Estimates for ideal, clean interfaces

rhombohedral NdAlO3(10-14) grown on orthorhombic Rh2O3(010) by surrogate r²SCAN+rVV10 → work of interfacial separation 2.61 J/m2
R-3c Ni3C(11-23) on P-6m2 WC(10-10) by surrogate r²SCAN+rVV10 → work of interfacial separation 4.43 J/m2
cubic LuPd(100) grown on L12 ThRh3(100) by surrogate r²SCAN+rVV10 → work of interfacial separation 4.91 J/m2
CrB-type NiB(111) grown on tetragonal PbTiO3(100) by surrogate r²SCAN+rVV10 (remark: this method failed a lab check: work of separation) → work of interfacial separation 1.29 J/m2
Pnma Pt2Ge3(100) on I41/amd Mo2N(100) by surrogate r²SCAN+rVV10 → work of interfacial separation 2.97 J/m2
tetragonal Ta2B(001) grown on PbFCl-type LaSF(101) by surrogate r²SCAN+rVV10 (remark: this method failed a lab check: work of separation) → work of interfacial separation 1.96 J/m2
C15 MgCu2(110) grown on tetragonal Ta5Ge3(110) by surrogate r²SCAN+rVV10 → work of interfacial separation 3.53 J/m2
P213 PdGa(111) on P-3m1 HfS2(0001) by surrogate r²SCAN+rVV10 (remark: this method failed a lab check: work of separation) → work of interfacial separation 0.96 J/m2
I4/mcm CuAl2(110) on P63/mmc PdTe(0001) by surrogate r²SCAN+rVV10 → work of interfacial separation 2.87 J/m2
body-centered tetragonal In(110) grown on B20 PdGa(110) by surrogate r²SCAN+rVV10 → work of interfacial separation 2.29 J/m2
Fm-3m DyH2(110) on P21/m Zn3Mo2O9(001) by surrogate r²SCAN+rVV10 (remark: this method failed a lab check: work of separation) → work of interfacial separation 1.82 J/m2
Fm-3m NdTe(100) on P6/mmm La10Si8O3(10-10) by surrogate r²SCAN+rVV10 → work of interfacial separation 1.24 J/m2
fcc Pt(111) grown on hexagonal Zr5Al3C(0001) by surrogate r²SCAN+rVV10 → work of interfacial separation 5.04 J/m2
rock-salt ErAs(100) grown on rhombohedral CaCO3(10-14) by surrogate r²SCAN+rVV10 (remark: this method failed a lab check: work of separation) → work of interfacial separation 0.68 J/m2
C15 YRh2(110) grown on tetragonal HgCdTe2(100) [zincblende (110)] by surrogate r²SCAN+rVV10 (remark: this method failed a lab check: work of separation) → work of interfacial separation 2.05 J/m2
delafossite PtCoO2(01-12) grown on rock-salt KH(110) by surrogate r²SCAN+rVV10 (remark: this method failed a lab check: work of separation) → work of interfacial separation 1.28 J/m2